Surrogate-model predictions

Within ML-r2SCAN+rVV10, BaAgP(0001)/La2O2Se(0001) is found to have an ideal work of separation (W_sep) of 0.35 J/m^2. Within ML-r2SCAN+rVV10, Pd(110)/TbZn(110) is found to have an ideal work of separation (W_sep) of 4.19 J/m^2. Fm-3m CaF2(110) on I4/mmm Rb2HgO2(110) was studied in ML-r2SCAN+rVV10, where its ideal work of separation (W_sep) equals 0.66 J/m^2. Within ML-r2SCAN+rVV10, YCu5(0001)/TbTe(100) is found to have an ideal work of separation (W_sep) of 1.61 J/m^2. YF3(010)/Mg2Si(110) was studied in ML-r2SCAN+rVV10, where its ideal work of separation (W_sep) equals 0.85 J/m^2. Mo5Ge3(101)/TiSb2(110) was studied in ML-r2SCAN+rVV10, where its ideal work of separation (W_sep) equals 2.61 J/m^2. Within ML-r2SCAN+rVV10, YGe(111)/hexagonal MoTe2(0001) (remark: this method failed a lab check: work of separation) is found to have an ideal work of separation (W_sep) of 0.56 J/m^2. Within ML-r2SCAN+rVV10, Fm-3m Ir2P(100) on Pm-3m BaNbO3(100) is found to have an ideal work of separation (W_sep) of 4.29 J/m^2. Within ML-r2SCAN+rVV10, Zr2Se(010)/Tm(10-11) is found to have an ideal work of separation (W_sep) of 2.78 J/m^2. Within ML-r2SCAN+rVV10, Pbcn W2C(010) on Fd-3m YIr2(111) is found to have an ideal work of separation (W_sep) of 4.44 J/m^2. Within ML-r2SCAN+rVV10, cubic BN(100)/BaHfN2(001) is found to have an ideal work of separation (W_sep) of 1.3 J/m^2. Ni3N(0001)/IrO2(101) was studied in ML-r2SCAN+rVV10, where its ideal work of separation (W_sep) equals 3.3 J/m^2. Within ML-r2SCAN+rVV10, TiAl(101) on YB6(111) (calcium hexaboride structure) (remark: this method has passed no lab check, and failed one on pairs that react) is found to have a separation work of 3.08 J/m^2. Within ML-r2SCAN+rVV10, Rb2Se(111)/BaAgSb(0001) is found to have an ideal work of separation (W_sep) of 0.7 J/m^2. Al(001) deposited on Y-terminated YB2(11−21) was studied in ML-r2SCAN+rVV10 (remark: this method has passed no lab check, and failed one on pairs that react), where its separation work equals 2 J/m^2. Within ML-r2SCAN+rVV10, Cmcm ScGe(111) on C2/m CuAl(11-2) is found to have an ideal work of separation (W_sep) of 2.18 J/m^2. Ag(001) on ScPO4(100) (zircon structure) was studied in ML-r2SCAN+rVV10 (remark: this method failed a lab check: a work of adhesion's change between two substrates), where its separation work equals 0.59 J/m^2. Within ML-r2SCAN+rVV10, CrB(021)/InF3(01-12) (remark: this method failed a lab check: work of separation) is found to have an ideal work of separation (W_sep) of 2.14 J/m^2. NbTe2(20-1)/cubic GaN(111)A was studied in ML-r2SCAN+rVV10 (remark: this method failed a lab check: work of separation), where its ideal work of separation (W_sep) equals 1.06 J/m^2. Within ML-r2SCAN+rVV10, Gd2BiO2(001)/ScSi(111) is found to have an ideal work of separation (W_sep) of 1.78 J/m^2. Within ML-r2SCAN+rVV10, TiAl(101) on TiC(001) (rock salt structure) (remark: this method has passed no lab check, and failed one on pairs that react) is found to have a separation work of 2.89 J/m^2. Within ML-r2SCAN+rVV10, TaNi3(100)/cubic CdSe(111)A (remark: this method failed a lab check: work of separation) is found to have an ideal work of separation (W_sep) of 1.57 J/m^2. Within ML-r2SCAN+rVV10, ScPt(110)/cubic La2O3(110) (remark: this method failed a lab check: work of separation) is found to have an ideal work of separation (W_sep) of 1.4 J/m^2. Cs(110)/TbMg(110) was studied in ML-r2SCAN+rVV10, where its ideal work of separation (W_sep) equals 0.33 J/m^2.